Values estimated by a neural network for materials that may not exist

Task: estimate the ML-r2SCAN+rVV10 result for the (11-23) surface of Na2SnCdBr6 [R3].
Answer: γ_surf 0.2 J m-2